Every entry in this file is a machine-learned estimate of what the listed functional would return, not a calculated or measured result. Some random noise has been added.

We report the ML-r2SCAN interfacial work of separation (both surfaces relaxed, impurity retained by the one that binds it more strongly) for the NiAl (110)/MgF2 (100) boundary decorated with 10.0 atoms/nm² of Cl (remark: not checked against measurements) as 0.01 J m⁻².
For the binding energy (positive if they attract) (between neutral defects) for the O vacancy adjacent to the Pd interstitial (V_O–Pd_i) in C-type Y2O3, the ML-HSE06 value is 3.61 eV.
What does ML-r2SCAN give for the segregation energy (final minus initial energy as the dopant leaves the semiconductor interior for the best interface site) of the Ga-on-Si substitution at the Sc/Si (100) interface (remark: an idealized interface)? -0.8 eV.
Checked the ML-r2SCAN interface segregation energy (lowest-energy interface site minus semiconductor bulk site) for the Be5Au/Si (100) interface with an extra Zr atom between lattice sites (remark: an idealized interface) and got -1.86 eV.
Evaluating the relaxed work of separation (impurity left on the energetically preferred surface) for a layer of Cu (111) on a substrate of LaGaO3 (100) with Mg at a dose of 4.7e14 cm^-2 sandwiched between them (remark: not checked against measurements) with ML-r2SCAN gives about 1.1 J m⁻².
This section concerns the complex formed by La on the Sr site and Sn on the Sr site in tetragonal SrTiO3 (I4/mcm), whose association energy (neutral defects, > 0 is attractive) in ML-HSE06 is about 0.3 eV.
